Machine-learning estimates, not calculations

According to ML-r2SCAN+rVV10, Pnma Ir3Si4(100) on P4/mbm YB4(100) has a work of separation (WoS) of 3.08 J/m2.

At the ML-r2SCAN+rVV10 level, WC (11-20) on a SrS (100) substrate (remark: this method failed a lab check: work of separation) shows a work of separation (WoS) of 1.21 J/m2.

At the ML-r2SCAN+rVV10 level, P4/mmm MnPd(001) on R-3m Ca2AsI(10-14) (remark: this method failed a lab check: work of separation) shows a work of separation (WoS) of 1.32 J/m2.

At the ML-r2SCAN+rVV10 level, Fm-3m ZrN(100) on P-3m1 SiTe2(0001) shows a work of separation (WoS) of 1.68 J/m2.

According to ML-r2SCAN+rVV10, hexagonal Co (0001) on a Ti₃Al (0001) substrate has a work of separation (WoS) of 4.78 J/m2.

At the ML-r2SCAN+rVV10 level, I4/mmm CsAuCl3(112) on P63/mmc BaAgSb(10-10) shows a work of separation (WoS) of 1.08 J/m2.

At the ML-r2SCAN+rVV10 level, Cu3Au(111) on VC(110) (rock salt structure) (remark: this method has passed no lab check, and failed one on pairs that react) shows an interfacial cleavage energy of 3.39 J/m2.

According to ML-r2SCAN+rVV10, NbB (010) on a ScAlN₂ (010) [wurtzite (10-10)] substrate (remark: this method failed a lab check: work of separation) has a work of separation (WoS) of 2.61 J/m2.

At the ML-r2SCAN+rVV10 level, FeS₂ (100) on a tetragonal HfO₂ (100) substrate shows a work of separation (WoS) of 0.56 J/m2.

At the ML-r2SCAN+rVV10 level, Fe₃Al₂Si₄ (001) on a ZrTe₂ (0001) substrate shows a work of separation (WoS) of 1.16 J/m2.

According to ML-r2SCAN+rVV10, TeO₂ (101) on a CaBr₂ (110) substrate has a work of separation (WoS) of 0.26 J/m2.

At the ML-r2SCAN+rVV10 level, Nb₅N₆ (0001) on a CoB (001) substrate shows a work of separation (WoS) of 2.82 J/m2.

According to ML-r2SCAN+rVV10, P63/mmc ZrNi3(10-10) on Pnma BeAl2O4(100) (remark: this method failed a lab check: work of separation) has a work of separation (WoS) of 3.32 J/m2.

At the ML-r2SCAN+rVV10 level, Ag (110) on a VB₂ (10-12) substrate shows a work of separation (WoS) of 2.63 J/m2.

At the ML-r2SCAN+rVV10 level, TiS₃ (001) on a monoclinic BiVO₄ (010) substrate shows a work of separation (WoS) of 0.28 J/m2.

At the ML-r2SCAN+rVV10 level, hexagonal La (0001) on a CsICl₂ (10-11) substrate (remark: this method failed a lab check: work of separation) shows a work of separation (WoS) of 2.64 J/m2.